Estimates for ideal, clean interfaces

- Sc(0001)/Ta2C(0001): surrogate r2SCAN+rVV10 (remark: this method has passed no lab check, and failed one on pairs that react) work of separation (WoS) 4.12 J m-2
- I-42d CuGaSe2(103) on F-43m BeTe(110): surrogate r2SCAN+rVV10 work of interfacial separation 0.36 J m-2
- HfSi2(021) (Cmcm) grown on MnAs(10-11) (P63/mmc): surrogate r2SCAN+rVV10 work of interfacial separation 1.94 J m-2
- Ca2AsI(10-14) (R-3m) grown on Cu2CdSiTe4(001) (I-42m): surrogate r2SCAN+rVV10 work of interfacial separation 0.79 J m-2
- Pb(111)/PbO(001): surrogate r2SCAN+rVV10 (remark: this method failed a lab check: a work of adhesion's change between two substrates) work of separation (WoS) 0.4 J m-2
- RbF(100) (Fm-3m) grown on DyNiSb(100) (F-43m): surrogate r2SCAN+rVV10 work of interfacial separation 0.64 J m-2
- LaPd3(100) (Pm-3m) grown on W(110) (Pm-3n): surrogate r2SCAN+rVV10 work of interfacial separation 4.36 J m-2
- V2GaC(10-10) (P63/mmc) grown on RbDyS2(10-14) (R-3m): surrogate r2SCAN+rVV10 (remark: this method failed a lab check: work of separation) work of interfacial separation 0.89 J m-2
- CaAgAs(10-10) (P-62m) grown on Bi2Te2Se(0001) (R-3m): surrogate r2SCAN+rVV10 work of interfacial separation 0.7 J m-2
- Pm-3m NbIr3(110) on R-3m RbNdO2(10-14): surrogate r2SCAN+rVV10 (remark: this method failed a lab check: work of separation) work of interfacial separation 1.49 J m-2
- OsP2(010) (Pnnm) grown on InF3(10-14) (R-3c): surrogate r2SCAN+rVV10 work of interfacial separation 1.36 J m-2
- La2O3(0001) (P-3m1) grown on Sr4P2O(110) (I4/mmm): surrogate r2SCAN+rVV10 work of interfacial separation 0.55 J m-2
- GaPO4(0001) (P3121) grown on ZrS2(0001) (P-3m1): surrogate r2SCAN+rVV10 work of interfacial separation 0.14 J m-2
- Ti2AlN(0001) (P63/mmc) grown on WB2(0001) (P63/mmc): surrogate r2SCAN+rVV10 work of interfacial separation 7.16 J m-2
- I4/mmm WSi2(101) on I4/m Ti5Te4(110): surrogate r2SCAN+rVV10 work of interfacial separation 1.2 J m-2
- MnPt(101) (P4/mmm) grown on Sr2ZnN2(001) (I4/mmm): surrogate r2SCAN+rVV10 (remark: this method failed a lab check: work of separation) work of interfacial separation 1.22 J m-2